Properties predicted by machine learning for possibly hypothetical materials (not simulated directly)

With ML-PBEsol, we obtain for Ta₅CN₄ (P6₃/mmc, no. 194) an electron-phonon resistivity at 300 K of 22.3 uOhm cm. Calculations on Fe₁₅Pd (Pm3̄m, no. 221) with ML-PBEsol yield an electron-phonon resistivity at 300 K of 9.4 uOhm cm. With ML-r²SCAN, we obtain for Nd₂Zn₅Pt (Cmcm, no. 63) an electron-phonon resistivity at 300 K of 65 uOhm cm. With ML-r²SCAN, we obtain for LiSr₄Tl₃Se₈ (R3̄m, no. 166) an electron-phonon resistivity at 300 K of 118 uOhm cm. With ML-r²SCAN, we obtain for CsBi₃ (Pm3̄m, no. 221) an electron-phonon resistivity at 300 K of 50 uOhm cm. Calculations on NbAl₂ (I4/mmm, no. 139) with ML-r²SCAN yield an electron-phonon resistivity at 300 K of 14.8 uOhm cm. Calculations on MnFeNiGeC (Imma, no. 74) with ML-r²SCAN yield an electron-phonon resistivity at 300 K of 63 uOhm cm. With ML-r²SCAN, we obtain for La₆RhZn (I4/mmm, no. 139) an electron-phonon resistivity at 300 K of 119 uOhm cm. Calculations on Y2Sr2Sn (P4/mbm) with ML-PBEsol + spin-orbit coupling yield an electron-phonon resistivity at 300 K of 109 uOhm cm. Calculations on pyrite-type copper diselenide with ML-PBEsol + spin-orbit coupling yield an electron-phonon resistivity at 300 K of 53 uOhm cm. With ML-r²SCAN, we obtain for ReN2 (P4/mbm) an electron-phonon resistivity at 300 K of 24.2 uOhm cm. With ML-r²SCAN, we obtain for Tb₂PtNi (P2₁/m, no. 11) an electron-phonon resistivity at 300 K of 22.8 uOhm cm. Calculations on BaSrPdAg (F-43m) with ML-r²SCAN yield an electron-phonon resistivity at 300 K of 21.0 uOhm cm. With ML-PBEsol + spin-orbit coupling, we obtain for Hf₄Ru₃Rh (Im3̄m, no. 229) an electron-phonon resistivity at 300 K of 11.1 uOhm cm. With ML-r²SCAN, we obtain for Sc2ZrS3 (Immm) an electron-phonon resistivity at 300 K of 38.1 uOhm cm. Calculations on ordered Hf₀.₂Zr₀.₈C (I4/mmm, no. 139) with ML-PBEsol + spin-orbit coupling yield an electron-phonon resistivity at 300 K of 17.2 uOhm cm. With ML-PBEsol + spin-orbit coupling, we obtain for ZrPt3 (Pm-3m) an electron-phonon resistivity at 300 K of 12.6 uOhm cm. With ML-r²SCAN, we obtain for CaY₃Ge₃ (R3c, no. 161) an electron-phonon resistivity at 300 K of 198 uOhm cm. With ML-r²SCAN, we obtain for Al₆Ag₅Ge₂Se₇ (P6̄2m, no. 189) an electron-phonon resistivity at 300 K of 51 uOhm cm. With ML-PBEsol, we obtain for LaCrAsO (P4/nmm, no. 129) an electron-phonon resistivity at 300 K of 92 uOhm cm. Calculations on ordered WGe₀.₂₅Si₀.₇₅ (P2₁/m, no. 11) with ML-PBEsol yield an electron-phonon resistivity at 300 K of 39.4 uOhm cm. Calculations on Ru7IrB16 (Pmm2) with ML-r²SCAN yield an electron-phonon resistivity at 300 K of 20.3 uOhm cm. Calculations on ZrNbNiP (P21/m) with ML-PBEsol + spin-orbit coupling yield an electron-phonon resistivity at 300 K of 45.1 uOhm cm. Calculations on GaCu₃AgSb₇ (Pmc2₁, no. 26) with ML-r²SCAN yield an electron-phonon resistivity at 300 K of 38.5 uOhm cm. With ML-r²SCAN, we obtain for Ti₂NbSi₃Ni₃ (Cm, no. 8) an electron-phonon resistivity at 300 K of 87 uOhm cm. With ML-PBEsol, we obtain for YC₆ (P6₃/mmc, no. 194) an electron-phonon resistivity at 300 K of 14.1 uOhm cm. Calculations on Ti₃V₃SiAs₄ (P6̄m2, no. 187) with ML-r²SCAN yield an electron-phonon resistivity at 300 K of 84 uOhm cm. With ML-r²SCAN, we obtain for Ca₄Nd₆Te₉O₃ (I4̄2m, no. 121) an electron-phonon resistivity at 300 K of 93 uOhm cm. With ML-r²SCAN, we obtain for Dy₁₂Mo₃Ir₂S₁₄ (P6₃/mmc, no. 194) an electron-phonon resistivity at 300 K of 149 uOhm cm. Calculations on Zr₂Pt (I4/mcm, no. 140) with ML-PBEsol + spin-orbit coupling yield an electron-phonon resistivity at 300 K of 126 uOhm cm. Calculations on FeZnAl₂ (P4/mmm, no. 123) with ML-r²SCAN yield an electron-phonon resistivity at 300 K of 12.5 uOhm cm. With ML-r²SCAN, we obtain for SnBi₂Sb₂IrO₁₀ (P3m1, no. 156) an electron-phonon resistivity at 300 K of 78 uOhm cm.